Values estimated by a neural network for possibly hypothetical materials (not simulated directly):

When the Sb_Ge defect in CuGeSe7Y3 (space group P63) is calculated with ML-r2SCAN with HSE06 band edges (remark: further charges may be stable), the trap level Et − Ev (0/−) is 1.4 eV.
When MnN4SrZr2 (space group Cmcm) is calculated with ML-HSE06 hybrid DFT, the predicted band gap Eg is 0.2 eV.
We ran ML-r2SCAN+rVV10 on Au8Ga2Na3P3Se16 (space group P42/nmc) and found that its electron effective mass is 0.5 m_e.
We ran ML-r2SCAN+rVV10 on the CuPd(110)/olivine-structured Mg2SiO4(100) interface (remark: this method failed a lab check) and found that its ideal work of separation is 1.1 J/m2.
We ran ML-r2SCAN+rVV10 with HSE06 band edges on monolayer PtTe2 on Pt3Sn(111) (remark: this method failed a lab check) and found that its Schottky barrier height for electrons is 0.9 eV.
We ran ML-r2SCAN meta-GGA on F7K2O6Ru2SSb (space group R-3) and found that its effective hole mass is 26 m_e.
When Ag3RbS2 (space group I23) is calculated with ML-HSE06 hybrid DFT, the predicted band gap Eg is 1.5 eV.
When amorphous W26Al51Se23 is calculated with ML-r2SCAN meta-GGA (remark: a learned potential made the glass), the total dielectric constant (electronic + ionic) is 15.
We ran ML-r2SCANh on BiErLuO8Pb (space group P1) (remark: without LO-TO splitting) and found that its maximum zone-center phonon frequency (no LO-TO splitting) is 678 cm⁻¹.
We ran ML-r2SCAN+rVV10 on Cu8Ge7N8O8Ti (space group Cmc21) (temperature: 300) and found that its r2SCAN-BTE orientationally averaged lattice thermal conductivity at room temperature in the isotopically pure limit is 5 W/m·K.
We ran ML-r2SCAN+rVV10 on a-OH (atomic ratio O:H = 83:17, density 2.627 g/cm³) (remark: a learned potential made the glass) and found that its formation energy per atom is -0.5 eV per atom.
When amorphous Ta77La23 oxide is calculated with ML-r2SCAN with HSE06's shift (remark: a learned potential made the glass; this method failed a lab check), the predicted Eg (Tauc) is 4.8 eV.
When the HgxZn1−xS (x = 0.5)/ZnSe interface on In0.28Al0.72As(001) is calculated with ML-HSE06+SOC (remark: this method failed a lab check), the valence band offset of Hg0.5Zn0.5S with respect to ZnSe is -0.2 eV.
When a film of LaAlO3(10-14) (R-3c) on PdSe2(001) (Pbca) is calculated with ML-r2SCAN+rVV10 (remark: this method failed a lab check), the ideal work of separation is 0.5 J/m2.
When the (001) surface of CuIn2F8 (space group C2/m) (from the bulk band edges) is calculated with ML-HSE06 hybrid DFT, the IP is 10.1 eV.
When AuInZn (space group F-43m) is calculated with ML-r2SCAN meta-GGA, the ħω_p is 8.8 eV.